Rough figures, taken from calculations and perturbed at random

* 4H-SiC (space group P63mc), As on Si's site next to a vacancy of C: approximate HSE06 pair binding energy (As_Si(+1) + v_C(0) → As_Si–v_C(+1)) 1.54 eV
* polar orthorhombic HfO2, F on O's site next to La on Hf's site: approximate HSE06 binding energy (positive if they attract) (F_O(+1) + La_Hf(-1) → F_O–La_Hf(0)) 0.47 eV
* α-quartz SiO2, single S atom replacing O paired with the Al-on-Si substitution at nearest-neighbour distance: approximate HSE06 defect-pair binding energy for Al_Si(0) + S_O(+1) → Al_Si–S_O(+1) 2.06 eV
* hexagonal La2O3, Al_La-Al_La complex: approximate HSE06 binding energy of the pair in charge state +1 0.17 eV